Approximate values from a learned model for materials that may not exist (not calculations):

ML-r²SCAN+rVV10 with HSE06 band edges predicts that I-42d CuInTe2(110) on P2/c ScNbO4(110) has a VBO (CuInTe2 − ScNbO4) of 3.58 eV.
ML-r²SCANh predicts that Cu23MgSb7PoS32 (Cm) has a predicted band gap of 0.70 eV.
ML-HSE predicts that CrVO4 (C2/m) has a high-frequency dielectric constant ε_∞ of 4.72.
ML-r²SCAN with HSE06 band edges gives a Na_P center in Na3PO3 (I-43m) (in the growth that favours it most) (remark: further charges may be stable) an E_form (E_F at midgap) of 2.50 eV.
ML-r²SCAN gives Ac2Al2CoS7 (Imm2) a modulus of rigidity (G) of 26.1 GPa.
ML-r²SCAN+rVV10 with HSE06 band edges gives the NbP(001)/MgAl2C2(10-11) interface, fit 3 (remark: this method failed a lab check) an n-SBH of 1.29 eV.
ML-HSE predicts that a W_Sb center in half-Heusler TbPtSb (remark: further charges may be stable; 4f levels left out) has a (0/1-) charge transition level above the VBM of 0.33 eV.
ML-r²SCAN+rVV10 predicts that Be4MnTe4Se (I-4) has a valence-band hole effective mass of 0.85 m₀.
ML-r²SCAN gives VRh3 on 4H-SiC(0001) an interfacial energy σ of 0.49 J/m^2.
ML-r²SCAN gives a-ZrO2 with a Bi3Nb metal gate (remark: a learned potential made the glass; this method failed a lab check) an effective metal work function of 4.36 eV.
ML-r²SCAN gives Mn2Ag5In (Pbam) an unscreened plasma frequency of 5.39 eV.
ML-r²SCAN+rVV10 predicts that a film of Ge2Sb2Te5(0001) on ZrSiO4(110) (remark: this method failed a lab check) has an interfacial work of separation of 0.24 J/m^2.
ML-r²SCAN+U gives Co2CrV3O12 (C2/m) a formation energy from the elements of -2.00 eV per atom.
an ML model of a dielectric-dependent hybrid + SOC gives a BaHf0.5Ti0.5O3/SrSnO3 heterostructure, coherently strained to (001)-oriented AgNbO3 (remark: this method failed a lab check) a VBO (BaHf0.5Ti0.5O3 − SrSnO3) of 0.65 eV.
ML-r²SCAN+rVV10 gives RbYSe4 (P4/nbm) a predicted band gap of 0.77 eV.
ML-r²SCAN+rVV10 with HSE06 band edges predicts that the NbSe2–1L Bi2Te3 interface (remark: this method failed a lab check) has an n-SBH of 0.37 eV.
ML-r²SCAN+rVV10 gives a film of ZnTe(110) on WP2(010) (remark: this method failed a lab check) an interfacial work of separation of 0.67 J/m^2.
ML-PBE0 gives NaHoO2 (P3m1) (remark: without LO-TO splitting) a top zone-centre optical mode of 520 cm-1.
ML-r²SCAN+U gives CaCu4Ru6O21 (Pm) a predicted band gap of 0.00 eV.
ML-r²SCAN+rVV10 predicts that a neutral v_La center in La19Zn2Ni6Sb17 (R3) (La-rich) has an E_f of 3.07 eV.
ML-r²SCAN+rVV10 gives C4H5CdN3O6 (P21/c) an effective mass of electrons of 8.6 m₀.
ML-r²SCAN+rVV10 with HSE06 band edges predicts that the hexagonal C(0001)/La2O2S(0001) interface (remark: this method failed a lab check) has an n-SBH of 3.01 eV.
ML-r²SCAN+rVV10 predicts that a film of Sb2Te2Se(0001) on rhombohedral Ga2O3(01-12), fit 2 (remark: this method failed a lab check) has an interfacial work of separation of 0.40 J/m^2.
ML-r²SCAN predicts that the In–Pt exchange defect in Ho3Pt2In9 (Immm) (charge: 0) has an antisite pair formation energy (nearby sites) of 0.70 eV.
ML-r²SCAN predicts that SrPbSiO4 (P212121) (at 300 K) has a k_L (no isotope scattering) of 1.61 W/(m K).
ML-r²SCAN+rVV10 gives MgAl4As4S (R3m) an effective mass of electrons of 0.37 m₀.
ML-r²SCAN predicts that NbN on InP(001) has an interfacial energy σ of 0.53 J/m^2.
ML-r²SCAN gives a dilute Cu impurity in face-centered cubic Pd a solution energy E_sol (elemental solute reference) of -0.19 eV.
ML-r²SCAN gives Sr2GaBiSb (Pmmn) an electron-phonon resistivity at 300 K of 64 micro-ohm cm.
ML-r²SCAN gives Y2Ru2In (Immm) a predicted band gap of 0.00 eV.
ML-r²SCAN predicts that InAgTl3 (I4mm) has a predicted band gap of 0.00 eV.
ML-r²SCAN predicts that a BeSiB2P4(1 0 0) slab (I-4) has a surface energy σ of 1.66 J/m^2.